Calculated results with some random noise added

Crystal & Symmetry & System & Method & (0/−) thermodynamic transition level above the valence band edge [eV] \\
\hline
α-aluminum oxide & - & missing oxygen atom neighboring a missing oxygen atom & approximate HSE06 & 7.17 \\
wurtzite AlN & P63mc & O on N's site next to a vacancy of N & approximate HSE06 & 4.94 \\